| Compound | Space group | Method | mh [m₀] |
|---|---|---|---|
| tetragonal Ba3La6Se8S4 | No. 97 | ML-r2SCAN+rVV10 | 1.1 |
| tetragonal Tl2InBr5 | No. 107 | ML-r2SCAN+rVV10 | 1.5 |
| triclinic Ca7(HPO4)4(PO4)2 | No. 2 | ML-r²SCAN | 19 |
| triclinic Cs2Rb2CeNpS12 | No. 2 | ML-r²SCAN | 11 |
| orthorhombic Sc5Tl2GaO12 | No. 63 | ML-r²SCAN | 2.4 |
| monoclinic CoGe2F6 | No. 15 | ML-r2SCAN+U | 9 |
| trigonal K3TlAs2O8 | No. 164 | ML-r²SCAN | 4 |
| KMg4Sn2BiSe9 | P21/m | ML-r2SCAN+rVV10 | 1.2 |
| monoclinic Cs6U5Se15(AsSe4)2 | No. 14 | ML-r²SCAN | 8 |
| LaNd3Ti3O12 | P1 | ML-r²SCAN | 4 |
| triclinic PbNi7Ta16O48 | No. 2 | ML-r2SCAN+U | 6 |
| orthorhombic Fr5PuO4F2 | No. 38 | ML-r2SCAN+rVV10 | 8 |
| Na2Cd3SnAs4 | C222 | ML-r2SCAN+rVV10 | 0.4 |
| rhombohedral ScBiH8C7O7 | No. 160 | ML-r2SCAN+rVV10 | 2.5 |
| monoclinic YTlSn2Se4 | No. 10 | ML-r2SCAN+rVV10 | 0.18 |
| monoclinic BaSrIn2Se5 | No. 9 | ML-r²SCAN | 1.1 |
| monoclinic CsRbCdSiSe4 | No. 15 | ML-r2SCAN+rVV10 | 2.1 |
| Fr3HgCl5 | Pnma | ML-r2SCAN+rVV10 | 7 |
| rhombohedral Zn3BN3 | No. 160 | ML-r²SCAN | 1.1 |
| Rb2BeSiTe2Se2 | Cc | ML-r2SCAN+rVV10 | 1.0 |
| orthorhombic Tl2Hg3Br8 | No. 24 | ML-r2SCAN+rVV10 | 2.4 |
| triclinic C13H11Br2NO3Te2 | No. 2 | ML-r2SCAN+rVV10 | 4 |
| tetragonal VAgF4 | No. 88 | ML-r²SCAN | 10 |
| trigonal RbTaNb2O8 | No. 157 | ML-r2SCAN+rVV10 | 4 |
| tetragonal Li3MnAt4 | No. 121 | ML-r2SCAN+rVV10 | 2.2 |
| triclinic RbTlCu2NiAg2F14 | No. 2 | ML-r2SCAN+U | 4 |
| orthorhombic CdAl2Se4 | No. 74 | ML-r²SCAN | 0.8 |
| MgGaNiF6 | P312 | ML-r²SCAN | 9 |
| orthorhombic RbNaPtP2 | No. 63 | ML-r²SCAN | 0.4 |
| FeTi(BO3)2 | R3 | ML-r²SCAN | 27 |
| orthorhombic HPO2 | No. 33 | ML-r2SCAN+rVV10 | 4 |
| monoclinic NiSe2O7 | No. 15 | ML-r2SCAN+U | 8 |